Estimates, from a fitted model

Columns: ML-estimated thermal conductivity λ [W m⁻¹ K⁻¹]; ML-estimated shear modulus [gigapascals]; ML-estimated highest phonon frequency [cm⁻¹]; ML-estimated bulk modulus B [GPa]; ML-estimated atomic volume [Å³ per atom]
P₀.₁As₁.₉SO₆ is 2.34, 12, 1200, 22.9, 14.3
Gd₂BaSe₄ is 1.20, 27, 200, 54, 29
AlLiAs₂SeS₆ is 1.24, 11, 520, 19.4, 24
Cd₀.₀₆In₁.₉₄O₃ is 8.7, 62, 660, 176, 12.9
BiLiTe₂ is 0.70, 17, 200, 30.4, 29
Sc₂BaS₄ is 2.03, 38, 370, 71, 23
SrTe₃H₂O₈ is 1.02, 20, 1500, 34.4, 14.5
Se₀.₉GeS₀.₁ is 1.36, 20, 270, 36.2, 23
Pr₂Se₂W₂O₁₃ is 1.63, 32, 970, 71, 14.1
P6₃/mmc CuBaSb is 2.55, 31, 170, 49.0, 29
R3̄m YLiS₂ is 3.31, 31, 330, 49.7, 20
Fe₂BaGeSe₆ is 0.88, 18, 300, 36.2, 25
Ge0.95Au0.05 is 15.4, 35, 260, 68, 21
Ag₃AlAsPSe₇ is 0.328, 13, 460, 31.2, 24
P3̄m1 Cd₂BaN₂ is 5.3, 48, 400, 86, 17.5
P6₃mc Al₀.₄₅Ga₀.₅₅N is 44.2, 120, 760, 205, 11.0
P42/mnm Sr3Zr2Te7 is 0.65, 21, 210, 40.3, 33
SnAg₂SrSe₄ is 0.494, 14, 240, 36.7, 27
PrLa₃S₆ is 1.34, 34, 320, 73, 25
Cu0.45Ag0.1Na0.4InTe2 is 0.95, 12, 200, 31.3, 32
Sr₃N₂ is 2.41, 27, 430, 61, 23
FH₈N₂O₃Sb is 0.98, 11, 3000, 22.1, 9.3
Al₁.₉₉BeCr₀.₀₁O₄ is 31.2, 160, 890, 246, 8.1
Ba5In2Sb6 is 0.84, 19, 160, 33.2, 37
Sn₂FeTbP₂O₁₀ is 1.55, 37, 1100, 71, 13.7
Zn₀.₈₄Be₀.₀₄Mg₀.₁₁₆₄Fe₀.₀₀₃₆Se is 3.89, 27, 380, 64, 23
Sr5Sb4W3O24 is 2.53, 47, 870, 96, 14.0
Ga₂SiO₅ is 6.5, 77, 1100, 147, 11.0
CaFBaBiSe3 is 0.72, 23, 270, 40.4, 27
Ta₀.₆₆Mo₀.₃₄ is 54, 75, 230, 219, 17.1
InSeCl is 1.85, 12, 270, 23.7, 27
MnMoO2 is 15.0, 61, 550, 154, 11.6